- RbNaTeBr6 in P312: ML-r2SCAN+rVV10 distance to the next conduction band 0.1 eV
- S13H13AsO2 in P21: ML-r2SCAN+rVV10 distance to the next conduction band 0.0 eV
- V3Fe2P3Rh2Cl2O20 in C2: ML-r2SCAN meta-GGA distance to the next conduction band 0.0 eV
- Ba4Te2SeS in P2/m: ML-r2SCAN+rVV10 distance to the next conduction band 0.1 eV
- Rb2LiP in Cmcm: ML-r2SCAN+rVV10 distance to the next conduction band 1.0 eV
- CaCdH2Cl2O2 in I-4m2: ML-r2SCAN+rVV10 distance to the next conduction band 2.6 eV
- CeAgNSe in P4/nmm: ML-r2SCAN meta-GGA distance to the next conduction band 0.0 eV
- TlErTe2 in R-3m: ML-r2SCAN+rVV10 distance to the next conduction band 0.5 eV
- Cs2CdF4 in I4/mmm: ML-r2SCAN+rVV10 distance to the next conduction band 2.0 eV
- Na2InSn2Br7 in P-1: ML-r2SCAN+rVV10 distance to the next conduction band 0.2 eV
- C5H5OI3 in P-1: ML-r2SCAN+rVV10 distance to the next conduction band 0.1 eV
- KSnO2 in Pnnm: ML-r2SCAN+rVV10 distance to the next conduction band 0.1 eV